Estimates for ideal, clean interfaces

film of tetragonal CoPt(001) on trigonal ZrSe$_2$(0001) by ML-predicted r²SCAN+rVV10 (remark: this method failed a lab check: work of separation) → work of separation per unit area 1.43 J m⁻²
film of L12 VIr$_3$(100) on c-BN(110) by ML-predicted r²SCAN+rVV10 (remark: this method failed a lab check: work of separation) → work of separation per unit area 3.17 J m⁻²
P42/mnm CoGa3(001) on Fm-3m Pd(100) by ML-predicted r²SCAN+rVV10 → work of separation per unit area 4.47 J m⁻²
Ga(010) on Si3N4(10−10) (α-silicon nitride structure) by ML-predicted r²SCAN+rVV10 (remark: this method failed its lab check) → interface separation energy 2.11 J m⁻²
film of cubic BaZrO$_3$(110) on mullite-type Bi$_2$Al$_4$O$_9$(100) by ML-predicted r²SCAN+rVV10 → work of separation per unit area 1.22 J m⁻²
Nb(110)/SiC(11$\bar{2}$0) (4H structure) by ML-predicted r²SCAN+rVV10 (remark: this method failed its lab check) → interface separation energy 4.05 J m⁻²
film of trigonal SnSe$_2$(0001) on orthorhombic Sc$_2$Se$_3$(001) by ML-predicted r²SCAN+rVV10 → work of separation per unit area 0.32 J m⁻²
P63/mmc Ta2AlC(0001) on I4/mmm Sr2ZnN2(110) by ML-predicted r²SCAN+rVV10 (remark: this method failed a lab check: work of separation) → work of separation per unit area 3.72 J m⁻²
film of rhombohedral SbI$_3$(0001) on rock-salt LiI(111) by ML-predicted r²SCAN+rVV10 → work of separation per unit area 0.28 J m⁻²
P63/mmc Ta4AlC3(0001) on P-6m2 InSe(0001) by ML-predicted r²SCAN+rVV10 (remark: this method failed a lab check: work of separation) → work of separation per unit area 1.53 J m⁻²
P6/mmm NbB2(10-11) on F-43m AlSb(111)B by ML-predicted r²SCAN+rVV10 (remark: this method failed a lab check: work of separation) → work of separation per unit area 1.25 J m⁻²
Pt(111) on MoO2(−101) (tugarinovite structure) by ML-predicted r²SCAN+rVV10 (remark: this method has passed no lab check, and failed one on pairs that react) → interface separation energy 1.12 J m⁻²
film of hexagonal VB$_2$(10$\bar{1}$2) on half-Heusler TaRuSb(110) by ML-predicted r²SCAN+rVV10 (remark: this method failed a lab check: work of separation) → work of separation per unit area 3.9 J m⁻²
film of trigonal Sm$_2$O$_2$S(0001) on paraelectric BaAl$_2$O$_4$(0001) by ML-predicted r²SCAN+rVV10 → work of separation per unit area 1.58 J m⁻²
Cd(0001)/CoSi(001) (FeSi structure) by ML-predicted r²SCAN+rVV10 (remark: this method has passed no lab check, and failed one on pairs that react) → interface separation energy 1.7 J m⁻²
film of cubic MgAg(110) on rhombohedral Ni$_3$C(11$\bar{2}$3) by ML-predicted r²SCAN+rVV10 → work of separation per unit area 2.94 J m⁻²